# Surrogate-model predictions for possibly hypothetical materials

ML-r²SCAN predicts that a film of ZrCr2 on GaSb(110) has an interface energy of 0.2 J/m². ML-r²SCAN predicts that Sr4Ca2Ta3Zn3Cu3 (P42/m) has a plasma frequency of 1.9 eV. ML-r²SCAN+rVV10 with HSE06 band edges predicts that P63/mmc Ti2AlC(0001) on Cmc21 SrBi2Ta2O9(100) (remark: this method failed a lab check) has an electron barrier of 0.9 eV. ML-r²SCAN gives La3TlSb2MoO12 (#113) (remark: without LO-TO splitting) a highest zone-center phonon frequency of 845 cm-1.